Machine-learning estimates, not calculations

monoclinic HfO₂, Mnᵢ–Mg(Hf) / ML-predicted hybrid DFT (HSE06) (remark: shallow levels aren't counted) / transition level above valence band (-2/-3) 5.05 eV